Neural-network predictions for known or invented materials.

ordered Ga0.75Al0.25Sb (space group I-42m, #121), T/K = 300 / ML-r2SCAN+rVV10 / frequency below which heat is carried (90%): 75 cm-1
Ba3Al2As4 (space group C2/c), at 300 K / ML-r2SCAN+rVV10 / frequency below which heat is carried (90%): 103 cm-1
Sr2Mn4FeO11 (space group P-1, #2), T/K = 300 / ML-r2SCAN+U / frequency below which heat is carried (90%): 236 cm-1
RbPrZnTe3 (space group Cmcm), at 300 K / ML-r2SCAN+rVV10 / frequency below which heat is carried (90%): 86 cm-1
ordered CdSn0.5Si0.5P2 (space group I-4, #82), T/K = 300 / ML-r2SCAN+rVV10 / frequency below which heat is carried (90%): 73.1 cm-1
AcLaBi4Se6O6 (space group P-31m, #162), T/K = 300 / ML-r2SCAN meta-GGA / frequency below which heat is carried (90%): 173 cm-1
Zn7SnHg7S15 (space group Pmc21, #26), T/K = 300 / ML-r2SCAN+rVV10 / frequency below which heat is carried (90%): 120 cm-1
CaTa2O3(PO4)2 (space group C2/c, #15), T/K = 300 / ML-r2SCAN meta-GGA / frequency below which heat is carried (90%): 240 cm-1
Rh2OF4 (space group C2/c, #15), T/K = 300 / ML-r2SCAN+U / frequency below which heat is carried (90%): 157 cm-1
Cs3Mg2Br7 (space group I4/mmm, #139), T/K = 300 / ML-r2SCAN+rVV10 / frequency below which heat is carried (90%): 121 cm-1
RbNTeO3F4 (space group P-1), at 300 K / ML-r2SCAN meta-GGA / frequency below which heat is carried (90%): 167 cm-1
MgTa2O5 (space group P2/c, #13), T/K = 300 / ML-r2SCAN meta-GGA / frequency below which heat is carried (90%): 174 cm-1
Cs2S5 (space group P212121, #19), T/K = 300 / ML-r2SCAN+rVV10 / frequency below which heat is carried (90%): 49.5 cm-1
Rb3W3N7 (space group I4mm, #107), T/K = 300 / ML-r2SCAN meta-GGA / frequency below which heat is carried (90%): 336 cm-1
CaMnP2O7 (space group P21/c, #14), T/K = 300 / ML-r2SCAN+U / frequency below which heat is carried (90%): 178 cm-1
CsTbCdS3 (space group Cmcm), at 300 K / ML-r2SCAN+rVV10 / frequency below which heat is carried (90%): 123 cm-1
PbFCl-type BaHCl, T/K = 300 / ML-r2SCAN meta-GGA / frequency below which heat is carried (90%): 99 cm-1
La3Po2O8F (space group C2/c, #15), T/K = 300 / ML-r2SCAN meta-GGA / frequency below which heat is carried (90%): 198 cm-1
BiSbTe3 (space group R3m, #160), T/K = 300 / ML-r2SCAN+rVV10 / frequency below which heat is carried (90%): 82 cm-1
ThNb3O6 (space group R-3, #148), T/K = 300 / ML-r2SCAN meta-GGA / frequency below which heat is carried (90%): 114 cm-1
Ra2CaWO6 (space group C2/m, #12), T/K = 300 / ML-r2SCAN meta-GGA / frequency below which heat is carried (90%): 339 cm-1
PtHfTeSe6 (space group P-31c, #163), T/K = 300 / ML-r2SCAN+rVV10 / frequency below which heat is carried (90%): 80 cm-1
Sr4Mg3MnSn4 (space group P21/c, #14), T/K = 300 / ML-r2SCAN meta-GGA / frequency below which heat is carried (90%): 88 cm-1
Ba4IrPd3Ru4O24 (space group P-1), at 300 K / ML-r2SCAN meta-GGA / frequency below which heat is carried (90%): 179 cm-1
Ti2RuO6 (space group P-6m2, #187), T/K = 300 / ML-r2SCAN meta-GGA / frequency below which heat is carried (90%): 251 cm-1
BaSrU6Cr2O14 (space group P21), at 300 K / ML-r2SCAN+U / frequency below which heat is carried (90%): 178 cm-1
Na3BiMg2O6 (space group C2/m, #12), T/K = 300 / ML-r2SCAN meta-GGA / frequency below which heat is carried (90%): 225 cm-1
Ta2RuPtIn2 (space group I-42d), at 300 K / ML-r2SCAN meta-GGA / frequency below which heat is carried (90%): 115 cm-1
CsPmSiS4 (space group P212121), at 300 K / ML-r2SCAN+rVV10 / frequency below which heat is carried (90%): 121 cm-1
Zr3FeS3O8 (space group R3c, #161), T/K = 300 / ML-r2SCAN meta-GGA / frequency below which heat is carried (90%): 140 cm-1
ordered LiCuPoTe1.5S1.5 (space group P21/c, #14), T/K = 300 / ML-r2SCAN meta-GGA / frequency below which heat is carried (90%): 74.3 cm-1
Hf7O11N2 (space group P1, #1), T/K = 300 / ML-r2SCAN meta-GGA / frequency below which heat is carried (90%): 165 cm-1